Crystal	Space group	Method	Elastic modulus (E) [GPa]
NaBaCu	P-3m1	ML-r²SCAN	12.9
NbRuFeAu	Pmmm	ML-r²SCAN	261
Nb4FeIn3	P4/mmm	ML-r²SCAN	157
Ni5Mo8	R-3m	ML-r2SCAN+U	289
monoclinic CuMo2O7	P2/c	ML-r²SCAN	72
orthorhombic As2LaPt6	Cmmm	ML-r²SCAN	114
BiTaO4	C2/c	ML-r2SCAN+rVV10	162
RbKHfTe3	C2/m	ML-r2SCAN+rVV10	25.5